| Compound | Space group | Case | Functional | E_form [eV] |
|---|---|---|---|---|
| yavapaiite-type SrGe(PO4)2 | C2/m, No. 12 | V_P^{0} defect, under phosphorus-rich conditions | ML-r²SCAN | 12.82 |
| monoclinic Mg2BeCu6Bi3Te12 | P21/c, No. 14 | V_Cu^{0} defect, under copper-rich conditions | ML-r²SCAN+rVV10 | 0.32 |